| Compound | Space group | System | Functional | Remark | Result |
|---|---|---|---|---|---|
| Zr2Ac2O5Te2 | I4/mmm, no. 139 | - | ML-r²SCAN+rVV10 | - | maximum longitudinal phonon frequency at the Gamma point 863 1/cm |
| Ag2Na3KAs2 | Pm, no. 6 | - | ML-r²SCAN+rVV10 | - | hole effective mass along c 1.73 m_e |
| Mg3CoCl8 | R-3m | - | ML-r²SCAN+U shifted to the HSE06 gap | - | no(589 nm) 1.74 |
| Nb2Cr6Tc | I4/mmm | - | ML-DFT (r2SCAN) | - | cohesive energy per atom 4.36 eV/atom |
| CrAcSbO6 | Cc, no. 9 | - | ML-r²SCAN+U | - | maximum local moment m_max 1.72 Bohr magnetons |
| Cu9NbSc2 | P4/mmm, no. 123 | - | ML-DFT (r2SCAN) | - | reflectance trough wavelength 491 nm |
| Fe2Ni3Zn | P4/mmm | - | ML-DFT (r2SCAN) | - | absorption cross section per particle volume (C_abs/V) for a small sphere immersed in water, 700 to 1350 nm 4.95 μm²/μm³ |
| (001) In5Lu3S12 surface | C2/m, no. 12 | - | ML-DFT (r2SCAN) | - | estimated band gap at the surface 1.52 eV |
| PtTaB3 | Cmcm, no. 63 | - | ML-DFT (r2SCAN) | - | elastic constant C33 478 GPa |
| TbSc8Ga2Bi6Au2 | P4/mmm | - | ML-DFT (r2SCAN) | - | interband ε2 at 1 eV 23.8 |
| SnHf9O20 | C2/m, no. 12 | - | ML-DFT (r2SCAN) | - | estimated band gap including spin-orbit coupling 4.16 eV |
| amorphous Al28Si28K23B21 oxide | - | - | ML-r²SCAN+rVV10 | a learned potential made the glass | mean cation coordination number 4.56 |
| Mo(110)/OsB2(210) interface | - | - | ML-r²SCAN+rVV10 | this method failed a lab check | equilibrium wetting angle θeq 70 degrees |
| Cs2GeTeS2 | Imm2, no. 44 | neutral point defect V_Cs | ML-DFT (r2SCAN) | - | M_tot(with vacancy) − M_tot(pristine) 0.818 Bohr magnetons |
| K3YNp2S6 | C2/m | - | ML-r²SCAN+rVV10 shifted to the HSE06 gap | - | estimated absorption onset energy minus bandgap 0.112 eV |
| Tl3BeDyKCl9 | P-1, no. 2 | - | ML-r²SCAN+rVV10 | - | hole effective mass along c 2.94 m_e |
| AgNi2Sc2 | P63/mcm, no. 193 | - | ML-DFT (r2SCAN) | - | reflectance at 450 nm 52.5 % |
| CaBiTe2F | P4/nmm | - | ML-r²SCAN+rVV10 | - | phonon cutoff frequency 344 1/cm |
| CdIn4Y3S8 | R-3m, no. 166 | - | ML-DFT (r2SCAN) | - | interband ε2 at 5 eV 10.0 |
| NiGa4Ca2Sr8 | P4/mmm, no. 123 | - | ML-DFT (r2SCAN) | - | elastic constant C33 38 GPa |
| GaNiCu2S4 | I-42m, no. 121 | - | ML-DFT (r2SCAN) | - | reflectance trough wavelength 544 nm |
| Bi5Pd6Rh3 | Immm, no. 71 | - | ML-DFT (r2SCAN) | - | formation energy with SOC -0.11 eV/atom |
| Ni4TiHf3 | Pm, no. 6 | - | ML-DFT (r2SCAN) | - | reflectance at 450 nm 50.1 % |
| V16Ti7ZrO56 | R-3, no. 148 | - | ML-DFT (r2SCAN) | - | magnetization M 0.000 μB per atom |
| MgCa8Ba4 | Cm, no. 8 | - | ML-DFT (r2SCAN) | - | ρλ along the worst axis 82 ×10⁻¹⁶ Ω m² |
| V(110)/CoSi2(111) interface | - | - | ML-r²SCAN+rVV10 | this method failed a lab check | work of adhesion (capped at twice the metal surface energy) 4.71 J m⁻² |
| Li6Al2I8Br3Cl | R3 | - | ML-DFT (r2SCAN) | - | cell volume per atom 34.8 Å³ per atom |
| Pt12RhNi3 | P4/mmm, no. 123 | - | ML-DFT (r2SCAN) | - | interband ε2 at 2 eV 24.5 |
| Ag2Pd2Si | C2/m, no. 12 | - | ML-DFT (r2SCAN) | - | reflectance at 450 nm 47.6 % |
| (20-1) FeSr2N2 surface | C2/m, no. 12 | - | ML-DFT (r2SCAN) | - | estimated band gap at the surface 0.32 eV |
| SrAgF5 | C2/c, no. 15 | calculated at 300 K | ML-DFT (r2SCAN) | - | κL along c 1.46 W/(m K) |
| LiScZn17 | R3m | - | ML-r²SCAN+rVV10 | - | cell volume per atom 14.8 Å³ per atom |